These calculated values have been blurred a little, so none is exact

approximate HSE06 run on baddeleyite-type HfO2, C–Si defect pair (C_O–Si_Hf) (remark: C_O–Si_Hf(+6) has rearranged away from the named sites; C_O–Si_Hf(+6) may not be converged) finished: transition level ε(+6/+4) measured from the VBM = 1.58 eV
approximate r2SCAN run on 3C-CSi (space group F-43m), diffusion of C-site N via C vacancies, charge state +1 finished: migration energy (Em) for three-dimensional transport = 4.28 eV